Surrogate-model predictions

formula, symmetry, case, method, result
gallium(III) nitride, -, C_Ga–Br_N, ML-estimated HSE06, complex binding energy (positive means attraction) for (Br_N-C_Ga)³⁺ formed from Br_N²⁺ + C_Ga⁺ 0.36 eV
2H-molybdenum(IV) sulfide, -, Cl_i–W_Mo, ML-predicted HSE06, complex binding energy (positive means attraction) for (W_Mo-Cl_i)⁰ formed from W_Mo⁰ + Cl_i⁰ 0.17 eV
α-quartz silicon dioxide, -, Lu_Si–Li_Si, surrogate HSE06, complex binding energy (positive means attraction) for neutral defects 3.29 eV
monoclinic gallia, -, Si_Ga–Fe_Ga, estimated HSE06, complex binding energy (positive means attraction) for (Fe_Ga-Si_Ga)⁰ formed from Fe_Ga⁻ + Si_Ga⁺ 0.47 eV
gallium(III) phosphide, -, S_P–F_P, surrogate HSE06, complex binding energy (positive means attraction) for (F_P-S_P)³⁺ formed from F_P²⁺ + S_P⁺ -0.49 eV
4H-carborundum, P6_3mc, K_i–Ge_C, ML-HSE06, complex binding energy (positive means attraction) for neutral defects 0.2 eV
InGaZnO4, P2/m, "Ga on Zn's site next to Lu on Zn's site, an ordered alloy", ML-estimated HSE06, complex binding energy (positive means attraction) for (Ga_Zn-Lu_Zn)²⁺ formed from Ga_Zn⁺ + Lu_Zn⁺ -0.3 eV
zinc-blende SiGe, F-43m, "Hf on Si's site next to a vacancy of Ge, an ordered alloy", ML-estimated HSE06, complex binding energy (positive means attraction) for (Hf_Si-V_Ge)⁻ formed from Hf_Si⁰ + V_Ge⁻ 1.38 eV
diamond cubic Si, Fd-3m, interstitial Cl next to interstitial Li, ML-HSE06, complex binding energy (positive means attraction) for Fermi level at the conduction band minimum 0.68 eV
bixbyite indium sesquioxide, -, Mn_i–Zr_In, surrogate HSE06, complex binding energy (positive means attraction) for Fermi level at the host's own trapped hole's level -1.66 eV
baddeleyite (zirconium oxide), -, Ti_Zr–As_Zr, estimated HSE06, complex binding energy (positive means attraction) for Fermi level at the conduction band minimum -0.31 eV
β-trisilicon tetranitride, P6_3/m, Ta_Si–Al_Si, estimated HSE06, complex binding energy (positive means attraction) for neutral defects 3.88 eV
tungstenite (tungsten disulphide), P6_3/mmc, V_W–P_S, ML-estimated HSE06, complex binding energy (positive means attraction) for (P_S-V_W)⁻ formed from P_S⁻ + V_W⁰ 1.12 eV
aluminium nitride, -, N_i–Na_Al, ML-estimated HSE06, complex binding energy (positive means attraction) for (Na_Al-N_i)⁺ formed from Na_Al⁰ + N_i⁺ 2.3 eV
rutile stannic oxide, -, Sc_Sn–Na_Sn, ML-estimated HSE06, complex binding energy (positive means attraction) for (Na_Sn-Sc_Sn)⁰ formed from Na_Sn⁰ + Sc_Sn⁰ 1.53 eV
HfSiO4, I41/amd, Sn on Si's site next to interstitial Cu, estimated HSE06, complex binding energy (positive means attraction) for (Sn_Si-Cu_i)⁺ formed from Sn_Si⁰ + Cu_i⁺ 0.25 eV